These calculated values have been blurred a little, so none is exact

baddeleyite-type HfO2, one Si atom in place of a host Hf atom in the first coordination shell of substitutional Si on the Hf site by approximate HSE06 => location of ε(+1/0) above the valence band edge 0.95 eV